CaFe3Mo2Ir3 in #139; ML-r2SCAN; ε2^inter(1.25 eV): 37
SrMgNbSn2Pd9 in #59; ML-r2SCAN; ε2^inter(1.25 eV): 32
AlZn3Co16Ir5Rh15 in #187; ML-r2SCAN; ε2^inter(1.25 eV): 50
ScRhTe6 in #123; ML-r2SCAN; ε2^inter(1.25 eV): 31
BaCuZnGa in #160; ML-r2SCAN; ε2^inter(1.25 eV): 19
MnZnGe in #129; ML-r2SCAN; ε2^inter(1.25 eV): 22
Mg3Ga4 in #230; ML-r2SCAN; ε2^inter(1.25 eV): 49
La2ZrAu3Ge4 in #115; ML-r2SCAN; ε2^inter(1.25 eV): 26
ErRhIn in #189; ML-r2SCAN; ε2^inter(1.25 eV): 27
BaNi2Cu3 in P6/mmm; ML-r2SCAN; ε2^inter(1.25 eV): 25
AlSr6Mg2 in #12; ML-r2SCAN; ε2^inter(1.25 eV): 17
Ba2ZnAl7 in #115; ML-r2SCAN; ε2^inter(1.25 eV): 23
Ca2NiB10 in Pbam; ML-r2SCAN; ε2^inter(1.25 eV): 8
Sr2Pd3AgGe4 in #115; ML-r2SCAN; ε2^inter(1.25 eV): 25
Sc5TiIr4 in #123; ML-r2SCAN; ε2^inter(1.25 eV): 39
Zr3CoNi6Te12 in #11; ML-r2SCAN; ε2^inter(1.25 eV): 17